{"compound": "orthorhombic MgInVS4", "space_group": "Imma", "method": "ML-r²SCAN and r²SCAN+rVV10", "total (electronic + ionic) dielectric constant": 13}
{"compound": "orthorhombic Sc3AuS", "space_group": "Pnma", "method": "ML-r²SCAN", "G [GPa]": 48}